# Values estimated by a neural network for real and hypothetical materials (not simulated directly)

[ML-DFT (r2SCAN)] MoMgCa2O6 [C2/m, monoclinic]: minimum lattice thermal conductivity = 1.7 W/(m K)
[ML-DFT (r2SCAN)] MoW14V [Cmmm, orthorhombic] (remark: probably metallic, and in good metals electrons carry most of the heat): minimum lattice thermal conductivity = 1.0 W/(m K)